- BiZnO2F in P4mm: ML-r2SCAN meta-GGA maximum piezoelectric coupling k² for the thickness mode 23.76 %